Output of a DFT surrogate (not calculations):

When a film of hexagonal Co(0001) on δ-UO3(100) is calculated with ML-r²SCAN+rVV10, the d_min (film–substrate) is 1.97 Å.